Learned estimates of DFT results

At the ML-r2SCAN+rVV10 level, glassy Al0.36La0.33Hf0.31O1.123N0.355 (remark: a learned potential made the glass) shows a formation energy per atom of -3.05 eV per atom.
At the ML-r2SCAN+rVV10 level, glassy 52ZrO2-30SnO2-18TeO2 (mol%) (remark: a learned potential made the glass) shows a formation energy per atom of -2.66 eV per atom.
According to ML-r2SCAN+rVV10, glassy 24.1Nb2O5-17.7La2O3-32.6PbO-25.5GeO2 (mol%) (remark: a learned potential made the glass) has a formation energy per atom of -2.68 eV per atom.
According to ML-r2SCAN+rVV10, glassy Hf0.53Al0.34Sr0.13O0.68N0.68 (remark: a learned potential made the glass) has a formation energy per atom of -2.48 eV per atom.
At the ML-r2SCAN+rVV10 level, glassy 47.6La2O3-46.6Nb2O5-5.8TiO2 (mol%) (remark: a learned potential made the glass) shows a formation energy per atom of -3.36 eV per atom.
At the ML-r2SCAN+rVV10 level, glassy 77.2HfO2-8.7Al2O3-14.1ZrO2 (mol%) (remark: a learned potential made the glass) shows a formation energy per atom of -3.65 eV per atom.
At the ML-r2SCAN+rVV10 level, amorphous Al68Si32 oxynitride with 20% N (remark: a learned potential made the glass) shows a formation energy per atom of -2.70 eV per atom.
According to ML-r2SCAN+rVV10, glassy 83.7HfO2-8.1Nb2O5-5.2La2O3-2.9Al2O3 (mol%) (remark: a learned potential made the glass) has a formation energy per atom of -3.60 eV per atom.